Estimates, from a fitted model

# ML-estimated formation enthalpy per atom [eV per atom]
NbDyS4 (space group Fm-3m, #225) is -1.6
RhYSr3O6 is -2.9
SrTiF6 is -3.8
YGe2 is -0.66
BiS0.15Se0.85I is -0.36
SrI3 is -1.6
Fe3Mo (space group P63/mmc) is 0.02
CeSO5 is -2.5
Ag2Ca5N8 (space group I4/mmm, #139) is -0.56
Rb6Ba3Nd4O12 is -2.7
Co2Te7Pd22 is -0.28
HfAl0.5Zn2.5 is -0.35
SnSrSe3 is -1.2
NH4GaS2O8 is -1.3
ZrC2O6 (space group C2/m, #12) is -2.2
La2CaS2F4 is -3.6